Machine-learning estimates, not calculations

Compound, Symmetry, Case, Theory, Remark, Result
β-gallia, C2/m, As replacing Ga next to a Ga vacancy, ML-estimated DFT-HSE06, shallow levels aren't counted, (+/2+) charge transition level above the VBM 0.72 eV
cubic Y2O3, Ia-3, As on Y's site next to W on Y's site, surrogate DFT-HSE06, shallow levels aren't counted, (2+/3+) charge transition level above the VBM 2.16 eV
beta-trisilicon tetranitride, P6₃/m, In replacing Si next to P replacing Si, surrogate DFT-HSE06, -, complex binding energy (isolated defects minus complex) for neutral pair from neutral constituents 5.09 eV
wurtzite zinc(II) oxide, -, Mg replacing Zn next to N replacing O, ML-estimated DFT-HSE06, shallow levels aren't counted, (-/0) charge transition level above the VBM 1.56 eV
anatase (titania), -, Sc replacing Ti next to the Fe interstitial, surrogate DFT-HSE06, shallow levels aren't counted, (0/+) charge transition level above the VBM 2.44 eV
rutile stannic oxide, -, "diffusion of interstitial W, q=+2", surrogate DFT-r2SCAN, -, migration barrier 1.45 eV
wurtzite gallium(III) nitride, -, W replacing Ga next to the F interstitial, ML-DFT-HSE06, -, complex binding energy (isolated defects minus complex) for Fermi level in the middle of the gap 1.37 eV
2H-molybdenum(IV) sulfide, -, Cl replacing S next to Sn replacing Mo, ML-estimated DFT-HSE06, -, complex binding energy (isolated defects minus complex) for Fermi level at the conduction band minimum 0.81 eV
indium gallium zinc oxide (InGaZnO₄), P2/m, "Ge replacing In next to Hf replacing In, ordered alloy structure", estimated DFT-HSE06, -, complex binding energy (isolated defects minus complex) for Fermi level in the middle of the gap -0.2 eV
3C-carborundum, -, "vacancy-assisted diffusion of substitutional Ta on Si sites, q=+3", ML-DFT-HSE06, -, migration barrier 6.24 eV
zinc blende ZnTe, -, "diffusion of interstitial Zr, q=+2", ML-DFT-r2SCAN, -, migration barrier 1.45 eV
rock salt magnesia, -, "diffusion of interstitial Na, q=+1", surrogate DFT-r2SCAN, -, migration barrier 1.29 eV
elemental silicon-I, -, Fe interstitial next to the Mn interstitial, estimated DFT-HSE06, shallow levels aren't counted, (0/+) charge transition level above the VBM 1.02 eV
baddeleyite (zirconium oxide), -, Ba replacing Zr next to Si replacing Zr, ML-DFT-HSE06, shallow levels aren't counted, (0/+) charge transition level below the CBM 4.61 eV
baddeleyite-type hafnium dioxide, -, O vacancy next to the Fe interstitial, ML-estimated DFT-HSE06, -, complex binding energy (isolated defects minus complex) for (V(O)–Feᵢ)′′ from V(O)′ + Feᵢ′ 1.46 eV
HfZrO4, Pc, "Cu on Zr's site next to Mg on Hf's site, an ordered alloy", ML-DFT-HSE06, -, complex binding energy (isolated defects minus complex) for (Cu(Zr)–Mg(Hf))′′ from Cu(Zr)′ + Mg(Hf)′ 0.85 eV